formula	space group	system	method	result
MnZr(AsO4)2	I-4m2	at 300 K	ML-r2SCAN+U	isotopically pure lattice thermal conductivity 7.3 W/(m K)
Bi₂CoTiO₆	P2₁/c	temperature: 300 K	ML-r2SCAN+U	isotopically pure lattice thermal conductivity 1.80 W/(m K)
KAl₃GeSb₂	Pnnm	temperature: 300	ML-r2SCAN	mean lattice thermal conductivity with one isotope of each element at 300 K by the Boltzmann equation in r2SCAN 3.4 W/(m K)
Na₁₄TcAg₂S₇O₂₄	Amm2	temperature: 300	ML-r2SCAN	mean lattice thermal conductivity with one isotope of each element at 300 K by the Boltzmann equation in r2SCAN 0.93 W/(m K)
AgGa2PSe2	I-4m2	-	ML-r2SCAN	mean lattice thermal conductivity with one isotope of each element at 300 K by the Boltzmann equation in r2SCAN 1.87 W/(m K)
ordered BeS₀.₅Se₀.₅	Pna2₁	-	ML-r2SCAN	mean lattice thermal conductivity with one isotope of each element at 300 K by the Boltzmann equation in r2SCAN 55 W/(m K)
Ba₄Ga₂Ge₂Se₈S₅	P4/mbm	temperature: 300 K	ML-r2SCAN+rVV10	isotopically pure lattice thermal conductivity 0.90 W/(m K)
BaSc₂Se₄	R3̄c	temperature: 300 K	ML-r2SCAN+rVV10	isotopically pure lattice thermal conductivity 2.26 W/(m K)
CaY₂S₄	R3̄	temperature: 300 K	ML-r2SCAN	isotopically pure lattice thermal conductivity 4.3 W/(m K)
Li₃Gd(BO₃)₂	P2₁/c	temperature: 300 K	ML-r2SCAN	isotopically pure lattice thermal conductivity 2.87 W/(m K)
Cs₃Sc₂H₉	R3̄c	temperature: 300 K	ML-r2SCAN+rVV10	isotopically pure lattice thermal conductivity 2.01 W/(m K)
ScCrIO₆	P3̄1c	temperature: 300 K	ML-r2SCAN+U	isotopically pure lattice thermal conductivity 10.9 W/(m K)